Approximate values from a learned model for known or invented materials:

Calculations on NiZrTeO6 (R3) with ML-r2SCAN+U yield a modulus of elasticity in shear of 84 GPa. With ML-r²SCAN, we obtain for a (001)-oriented Ge3 Si1 Ti2 surface (#51) a surface formation energy of 1.19 J/m². With ML-r²SCAN, we obtain for the (010) surface of Na3NbO4 (Pmn21) an ionization potential of 5.40 eV. Calculations on CdSiAsP (P-6m2) with ML-r²SCAN yield a total (electronic + ionic) dielectric constant of 13.5. Calculations on Br8 Dy1 O24 Os4 Pr3 (#59) with ML-HSE06 (remark: 4f levels left out) yield a predicted energy band gap of 1.81 eV. With ML-r²SCAN, we obtain for a (111)-oriented Bi3 Nb2 O3 Ti2 surface (#206) a surface formation energy of 0.46 J/m². With ML-r2SCAN+rVV10, we obtain for amorphous Ti₀.₅₃Zr₀.₄₇O₂ (remark: a learned potential made the glass) a formation energy per atom of -3.48 eV/atom. Calculations on double-layer FeAlAs₂Se₆ with ML-r2SCAN+rVV10 (remark: this method failed a lab check) yield a W_sep of 0.281 J/m². Calculations on the interface between Ti₂Ga and InAs(110) with ML-r²SCAN yield an interfacial energy γ of 0.32 J/m². With ML-PBEsol+U, we obtain for Co4 Mg1 O8 (#166) a total (electronic + ionic) dielectric constant of 11.6. Calculations on the (001) surface of Y7BiTe8S4 (Pmm2) with ML-r2SCAN+rVV10 yield a surface formation energy of 0.34 J/m². With ML-r2SCAN+rVV10, we obtain for the CuAu(101)/MgAl₂O₄(001) interface (remark: this method failed a lab check) an ideal work of separation of 0.72 J/m². Calculations on Bi6MgO4(PO4)4 (P-1) with ML-HSE06 yield a predicted energy band gap of 5.04 eV. With ML-r2SCAN+rVV10 on a learned potential's paths, we obtain for vacancy-mediated Mn self-diffusion in Cu1 Mn1 P2 Zn1 (#59) (ion charge: 3, path: the easiest) a migration energy ΔE_m of 1.07 eV. Calculations on Ce at the Sn position (Ce_Sn) in O26 Sn7 Ti6 (#14) with ML-r2SCAN with HSE06 band edges (remark: further charges may be stable) yield a (+1/0) CTL above the VBM of 0.73 eV. Calculations on Y8PdGa2 (C2/m) with ML-r²SCAN yield a plasma frequency of 1.78 eV. Calculations on the interface between ScCo and Si(110), with In segregation with ML-r²SCAN yield an interfacial energy γ of 0.08 J/m². Calculations on the (121) surface of TiIrGe (Ima2) with ML-r²SCAN yield a WF of 4.51 eV. With ML-r²SCAN, we obtain for CoSb on AlGaN2(0001) an interfacial energy γ of 1.67 J/m². Calculations on Ag2 Ca1 Cl6 Sr1 (#148) with ML-HSE06 yield a predicted energy band gap of 4.78 eV. With ML-r2SCAN on a learned potential's paths, we obtain for vacancy-mediated Bi self-diffusion in Al3 Bi3 La2 O17 P2 (#14) (ion charge: 2, path: the easiest) a migration energy ΔE_m of 2.62 eV. Calculations on Cu3 Se4 Zr1 (#215) with ML-HSE06 yield a predicted energy band gap of 0.00 eV. With ML-r2SCAN+U, we obtain for Co1 Mg14 O16 V1 (#47) a predicted energy band gap of 1.57 eV. With ML-r²SCAN, we obtain for a (213̄0)-oriented Al1 Ru7 Zr6 surface (#148) a WF of 3.80 eV. Calculations on As on Se's site in AgScSe2 (P-3m1) (in the growth that favours it most) with ML-r2SCAN with HSE06 band edges (remark: further charges may be stable) yield a formation energy (E_F = E_g/2) of 0.97 eV. Calculations on Gd1 K3 O3 (#12) with ML-HSE06 yield an electronic dielectric constant of 2.85. With ML-r²SCAN, we obtain for Sc2 Th1 Zn2 (#129) a predicted energy band gap of 0.00 eV. Calculations on Al0.75Ga0.25As0.3125P0.5625Sb0.125/In0.0625Al0.1875Ga0.75As0.375P0.0625Sb0.5625 on GaP(001) with ML-HSE06+SOC (remark: this method failed a lab check) yield a barrier height for electrons going from Al₀.₇₅Ga₀.₂₅As₀.₃₁₂₅P₀.₅₆₂₅Sb₀.₁₂₅ to In₀.₀₆₂₅Al₀.₁₈₇₅Ga₀.₇₅As₀.₃₇₅P₀.₀₆₂₅Sb₀.₅₆₂₅ of 0.17 eV. With ML-HSE06, we obtain for a (100)-oriented K3 Nd1 O8 P2 surface (#11) (from the bulk band edges) (remark: 4f levels left out) an ionization potential of 5.45 eV. Calculations on a (112̄0)-oriented Cu6 Ga5 Ge5 Sr1 surface (#160) with ML-r²SCAN yield a WF of 4.19 eV. With ML-r²SCAN, we obtain for crystalline RuTiC2 on amorphous HfO2 with 4.5 O/nm² between them (remark: a learned potential made the glass) a work of separation with slabs frozen at the interface geometry of 3.38 J/m². Calculations on the BiTaO₄(010)/La₄O₄Se₃(110) heterointerface with ML-r2SCAN+rVV10 with HSE06 band edges yield a barrier height for holes going from BiTaO₄ to La₄O₄Se₃ of -1.66 eV.